Task: estimate the ML-r2SCAN, against HSE06's band edges result for a H_i center in polar orthorhombic ZrO2.
Answer: trap depth of the deepest defect level, relative to the nearest band edge 1.53 eV

Q: What does ML-r2SCAN+rVV10, against HSE06's band edges give for a Ni_i center in monoclinic As2Se2S (C2/m)?
A: The trap depth of the deepest defect level, relative to the nearest band edge is 0.430 eV.

Q: What does ML-r2SCAN, against HSE06's band edges give for a Hg_Ru center in triclinic RuTl7O12 (P-1)?
A: The trap depth of the deepest defect level, relative to the nearest band edge is 0.246 eV.

Task: estimate the ML-r2SCAN, against HSE06's band edges result for a S_i center in triclinic Sr3Ga4O9 (P-1).
Answer: trap depth of the deepest defect level, relative to the nearest band edge 1.87 eV

Task: estimate the ML-r2SCAN, against HSE06's band edges result for a V_O center in rhombohedral CaTiO3 (R-3).
Answer: trap depth of the deepest defect level, relative to the nearest band edge 1.84 eV

Task: estimate the ML-r2SCAN, against HSE06's band edges result for a Cu_Ge center in trigonal GaGeO3 (P-31m).
Answer: trap depth of the deepest defect level, relative to the nearest band edge 1.71 eV

Task: estimate the ML-r2SCAN, against HSE06's band edges result for a Mn_In center in tetragonal CuZn2InS4 (I-42m).
Answer: trap depth of the deepest defect level, relative to the nearest band edge 0.76 eV

Q: What does ML-r2SCAN, against HSE06's band edges give for a H_i center in triclinic La3Ti3Nb3Ge2O22 (P1)?
A: The trap depth of the deepest defect level, relative to the nearest band edge is 0.63 eV.

Task: estimate the ML-r2SCAN, against HSE06's band edges result for Sb on O's site in Na2W4O13 (P21).
Answer: trap depth of the deepest defect level, relative to the nearest band edge 0.94 eV

Q: What does ML-r2SCAN+rVV10, against HSE06's band edges give for an As_Se center in monoclinic K2SnSe2 (P21/c)?
A: The trap depth of the deepest defect level, relative to the nearest band edge is 0.67 eV.

Q: What does ML-r2SCAN+rVV10, against HSE06's band edges give for an Au_i center in hexagonal GaP (P63mc)?
A: The trap depth of the deepest defect level, relative to the nearest band edge is 0.51 eV.

Task: estimate the ML-r2SCAN+rVV10, against HSE06's band edges result for a Mo_i center in trigonal Al3SbTe2 (P3m1).
Answer: trap depth of the deepest defect level, relative to the nearest band edge 0.63 eV